At the ML-r2SCAN+rVV10 level, C2/c Pd5B2(201) on R-3m Bi2Te3(0001) (remark: this method failed a lab check) shows an interface separation energy of 1.21 J/m².

According to ML-r2SCAN+rVV10, Fm-3m LaSb(100) on Fd-3m LaMg2(111) (remark: this method failed a lab check) has an interface separation energy of 1.31 J/m².